Properties predicted by machine learning for materials that may not exist (not simulated directly):

compound  symmetry  case  theory  remark  result
monolayer Bi2Te3 on As(01-12)  -  -  ML-r2SCAN+rVV10 with HSE06 band edges  this method failed a lab check  electron Schottky barrier -0.53 eV
Cl6PtRb2  Fm-3m  H interstitial  ML-r2SCAN+rVV10 with HSE06 band edges  further charges may be stable  (+1/0) CTL above the VBM 1.69 eV